In place of calculations or measurements, all entries below give a machine-learned model's estimate of what the named method would yield. Some random noise has been added.

The ML-HSE06 number for the neutral complex binding energy of a complex of a vacancy on the Se sublattice and Bi occupying one W site at nearest-neighbour separation in bulk 2H-WSe2 is 2.13 eV.
Estimated association energy (energy released on pairing, with all species neutral) for Sc2O3 (Ia-3) with the Ta interstitial sitting right next to the Zn-on-Sc substitution (ML-HSE06): 5.6 eV.
System: an extra Zn atom between lattice sites directly beside the O-on-As substitution in BAs; functional: ML-HSE06; defect binding energy (pair and separate parts all uncharged, positive means bound): 3.6 eV.
Note that the ML-HSE06 defect binding energy (pair and separate parts all uncharged, positive means bound) for the 1NN complex of P substituting for S with a single Ga atom replacing Zn in ZnS (F-43m) is 3.57 eV.
For a system consisting of Cr at an interstitial site next to a single H atom replacing S in bulk 2H-WS2, the ML-HSE06 defect binding energy (pair and separate parts all uncharged, positive means bound) is 1.3 eV.
The ML-HSE06 number for the pair binding energy of Ga2O3 containing substitutional B on the Ga site and one Al atom in an interstitial position as nearest neighbours (remark: all defects neutral) is about 2.0 eV.
Applied to monoclinic HfO2 with the S_O substitutional defect sitting right next to a single Ba atom replacing Hf, ML-HSE06 gives the pair binding strength (energy by which the neutral pair lies below its separate neutral constituents) as about 1.1 eV.
The ML-HSE06 functional places the binding energy for a single Ta interstitial adjacent to a single Cu atom replacing Al in Al2O3 (C2/m) (remark: all defects neutral) at about 7.31 eV.
The neutral-pair binding energy (positive when the pair is more stable than its separate neutral parts) obtained with ML-HSE06 for a pair of adjacent defects in CdTe (F-43m) comprising Pt occupying one Cd site and a single Ta interstitial is 2.1 eV.
Checked the ML-HSE06 pairing energy (isolated neutral defects minus neutral pair, positive if bound) for the 1NN complex of N occupying one O site with the Se-on-O substitution in BeO and got 1.8 eV.
In ML-HSE06, the binding energy (drop in energy from two distant neutral defects to one neutral pair) associated with Cd at a site normally held by W with P at a site normally held by W as its nearest neighbour in monolayer WS2 is 1.11 eV.
